Rough figures, taken from calculations and perturbed at random.

The entry for PdSe₂ monolayer/AuIn₂(111) (remark: the sheet didn't stay whole) records the approximate r2SCAN+rVV10 unrelaxed work of separation as about 0.91 J/m².
For the unrelaxed work of separation for crystalline HfMoC2 on amorphous ZrO2 with 4.5 O/nm² between them (remark: a learned potential made the glass), the approximate r2SCAN value is about 4.13 J/m².
With approximate r2SCAN, the unrelaxed work of separation for a crystalline TiZrN₂ electrode on a-Al₂O₃ (remark: a learned potential made the glass) is about 1.3 J/m².
The unrelaxed work of separation obtained with approximate r2SCAN+rVV10 for monolayer GeS on Ag(111) is about 0.70 J/m².
Note that the approximate r2SCAN+rVV10 unrelaxed work of separation for GeS monolayer/Rh(100) (remark: the sheet didn't stay whole) is about 4.5 J/m².
Modelling PtS₂ monolayer/Au(110) with approximate r2SCAN+rVV10, one finds that the unrelaxed work of separation is about 0.6 J/m².
Note that the approximate r2SCAN unrelaxed work of separation for a crystalline Mo₃ZrN₄ electrode on a-HfO₂ (remark: a learned potential made the glass) is about 2.3 J/m².
For Sb₂Te₃ monolayer/TaC(100), the unrelaxed work of separation at the approximate r2SCAN+rVV10 level of theory is 0.9 J/m².
If approximate r2SCAN+rVV10 is used for WS₂ monolayer/Ga(010), the resulting unrelaxed work of separation is 0.2 J/m².
This section concerns MoSi₂N₄ monolayer/Sn(101), whose unrelaxed work of separation in approximate r2SCAN+rVV10 is about 0.30 J/m².
The approximate r2SCAN result for the unrelaxed work of separation of a crystalline NbZr electrode on a-Al₂O₃ (remark: a learned potential made the glass) is about 4.03 J/m².
Evaluating the unrelaxed work of separation for a crystalline Ni electrode on a-HfO₂, interfacial oxygen 4.5 nm⁻² (remark: a learned potential made the glass) with approximate r2SCAN gives about 1.95 J/m².
With exchange and correlation described by approximate r2SCAN, the unrelaxed work of separation for crystalline Nb3ZrN4 on amorphous Al2O3 with 4.5 O/nm² between them (remark: a learned potential made the glass) is 3.83 J/m².
Approximate r2SCAN+rVV10 | monolayer MoSSe (S side down) on VSe2 | unrelaxed work of separation | 0.60 J/m²
With exchange and correlation described by approximate r2SCAN+rVV10, the unrelaxed work of separation for PdS₂ monolayer/NbN(100) (remark: the sheet didn't stay whole) is about 3.30 J/m².
We report the approximate r2SCAN unrelaxed work of separation for a Cd₃W electrode on a-SiO₂ (remark: a learned potential made the glass) as 0.00 J/m².
